Fe60B18Mo15Al7 metallic glass was studied in ML-r2SCAN (remark: a learned potential made the glass), where its formation energy E_f equals 0.06 eV per atom. a-Te42As29Si29 was studied in ML-r²SCAN+rVV10 (remark: a learned potential made the glass), where its formation energy E_f equals 0.06 eV per atom. Within ML-r²SCAN+rVV10, amorphous ZnO/Al2O3-doped Na2O (13.1 mol% ZnO and 5.6 mol% Al2O3) (remark: a learned potential made the glass) is found to have a formation energy E_f of -1.77 eV per atom. Within ML-r²SCAN+rVV10, amorphous Al75Cu19Ba6 oxide (remark: a learned potential made the glass) is found to have a formation energy E_f of -2.94 eV per atom. Within ML-r²SCAN+rVV10, amorphous Sb21Te56Se23 (remark: a learned potential made the glass) is found to have a formation energy E_f of 0.00 eV per atom. Within ML-r²SCAN+rVV10, a-ZrO2-Nb2O5 (molar ratio 74.2:25.8) (remark: a learned potential made the glass) is found to have a formation energy E_f of -3.30 eV per atom. a-B0.6Si0.4O0.68N0.68 was studied in ML-r²SCAN+rVV10 (remark: a learned potential made the glass), where its formation energy E_f equals -1.75 eV per atom. Within ML-r²SCAN+rVV10, a-Te38Ge31Ag31 (remark: a learned potential made the glass) is found to have a formation energy E_f of 0.06 eV per atom. a-TiO2-ZnO-BaO-La2O3 (molar ratio 61.7:19.1:12.8:6.4) was studied in ML-r²SCAN+rVV10 (remark: a learned potential made the glass), where its formation energy E_f equals -3.19 eV per atom. Within ML-r²SCAN+rVV10, amorphous Ti62Nb20Si11Ni7 oxide (remark: a learned potential made the glass) is found to have a formation energy E_f of -3.08 eV per atom. a-In2O3-SiO2-GeO2 (molar ratio 37:50.7:12.3) was studied in ML-r²SCAN+rVV10 (remark: a learned potential made the glass), where its formation energy E_f equals -2.24 eV per atom. Within ML-r²SCAN+rVV10, a-CaO-HfO2-ZnO (molar ratio 70:25:5) (remark: a learned potential made the glass) is found to have a formation energy E_f of -3.24 eV per atom. Within ML-r²SCAN+rVV10, a-Ta2O5-Ga2O3-ZrO2 (molar ratio 53.6:25:21.4) (remark: a learned potential made the glass) is found to have a formation energy E_f of -2.86 eV per atom. a-Se51As20Si19Ge10 was studied in ML-r²SCAN+rVV10 (remark: a learned potential made the glass), where its formation energy E_f equals -0.21 eV per atom. a-Te92Cu8 (1.958 g/cm3) was studied in ML-r²SCAN+rVV10 (remark: a learned potential made the glass), where its formation energy E_f equals 0.18 eV per atom. a-SrO-B2O3 (molar ratio 78:22) was studied in ML-r²SCAN+rVV10 (remark: a learned potential made the glass), where its formation energy E_f equals -3.03 eV per atom. a-Ga2O3-P2O5-In2O3 (molar ratio 46:34:20) was studied in ML-r²SCAN+rVV10 (remark: a learned potential made the glass), where its formation energy E_f equals -2.18 eV per atom. a-Te36Si33As31 was studied in ML-r²SCAN+rVV10 (remark: a learned potential made the glass), where its formation energy E_f equals 0.06 eV per atom. Within ML-r²SCAN+rVV10, amorphous Sn80Ga13Ti7 oxide (remark: a learned potential made the glass) is found to have a formation energy E_f of -1.87 eV per atom. amorphous La48Y45Sr7 oxynitride with 39% N was studied in ML-r²SCAN+rVV10 (remark: a learned potential made the glass), where its formation energy E_f equals -2.72 eV per atom. amorphous As34Sn12Te54 was studied in ML-r²SCAN+rVV10 (remark: a learned potential made the glass), where its formation energy E_f equals 0.05 eV per atom. Within ML-r²SCAN+rVV10, Sc76C24 metallic glass (1.872 g/cm3) (remark: a learned potential made the glass) is found to have a formation energy E_f of -0.16 eV per atom. Within ML-r²SCAN+rVV10, a-ZnO-GeO2-SiO2 (molar ratio 37:35:28) (remark: a learned potential made the glass) is found to have a formation energy E_f of -2.07 eV per atom. Within ML-r²SCAN+rVV10, a-SnO2-SiO2-MgO (molar ratio 73:17:10) (remark: a learned potential made the glass) is found to have a formation energy E_f of -2.02 eV per atom.